Surrogate-model predictions

{"compound": "silver phosphate (110) (P-43n) grown on silicon carbide (110) (F-43m)", "method": "ML-r²SCAN+rVV10", "work of separation per unit area [J/m^2]": 2.58}
{"compound": "trinickel silicide (110) (Pm-3m) grown on SrN6(011) (Fddd)", "method": "ML-r²SCAN+rVV10", "remark": "this method failed a lab check: work of separation", "work of separation per unit area [J/m^2]": 1.16}
{"compound": "P-3m1 Sb2Te(0001) on C2/m CuAl(001)", "method": "ML-r²SCAN+rVV10", "work of separation per unit area [J/m^2]": 1.15}
{"compound": "SrHg(100) (Pm-3m) grown on cobalt(100) (Fm-3m)", "method": "ML-r²SCAN+rVV10", "work of separation per unit area [J/m^2]": 2.15}
{"compound": "niobium arsenide (001) (I4_1md) grown on Mo3B2(110) (P4/mbm)", "method": "ML-r²SCAN+rVV10", "work of separation per unit area [J/m^2]": 5.12}
{"compound": "strontium(001) in contact with CuAl2-structured dimolybdenum boride (101)", "method": "ML-r²SCAN+rVV10", "remark": "this method has passed no lab check, and failed one on pairs that react", "interface separation energy [J/m^2]": 2.05}
{"compound": "V6C5(0001) (P3_112) grown on scandium aluminate (110) (Pnma)", "method": "ML-r²SCAN+rVV10", "remark": "this method failed a lab check: work of separation", "work of separation per unit area [J/m^2]": 2.03}
{"compound": "tantalum(100) (Im-3m) grown on molybdenum disulfide (0001) (P6_3/mmc)", "method": "ML-r²SCAN+rVV10", "remark": "this method failed a lab check: work of separation", "work of separation per unit area [J/m^2]": 2.23}
{"compound": "dysprosium(10-10) (P6_3/mmc) grown on Ir2Si(001) (Pnma)", "method": "ML-r²SCAN+rVV10", "work of separation per unit area [J/m^2]": 4.49}
{"compound": "Fm-3m ScSe(100) on I-42m Cu2HgSiTe4(001)", "method": "ML-r²SCAN+rVV10", "remark": "this method failed a lab check: work of separation", "work of separation per unit area [J/m^2]": 0.52}
{"compound": "thorium(110) (Fm-3m) grown on LaPb3(110) (Pm-3m)", "method": "ML-r²SCAN+rVV10", "work of separation per unit area [J/m^2]": 2.43}
{"compound": "ditantalum silicide (211) (I4/mcm) grown on sodium iodide (100) (Fm-3m)", "method": "ML-r²SCAN+rVV10", "remark": "this method failed a lab check: work of separation", "work of separation per unit area [J/m^2]": 0.58}
{"compound": "chromium tetraboride (101) (Pnnm) grown on molybdenum mononitride (10-10) (P6_3mc)", "method": "ML-r²SCAN+rVV10", "work of separation per unit area [J/m^2]": 3.94}
{"compound": "Im-3m V(100) on R-3m Sr2NI(0001)", "method": "ML-r²SCAN+rVV10", "remark": "this method failed a lab check: work of separation", "work of separation per unit area [J/m^2]": 0.41}
{"compound": "cadmium telluride (110) (F-43m) grown on RbDyO2(10-11) (R-3m)", "method": "ML-r²SCAN+rVV10", "work of separation per unit area [J/m^2]": 0.7}
{"compound": "iridium oxide (110) (P4_2/mnm) grown on BaCu2O2(112) (I4_1/amd)", "method": "ML-r²SCAN+rVV10", "remark": "this method failed a lab check: work of separation", "work of separation per unit area [J/m^2]": 1.86}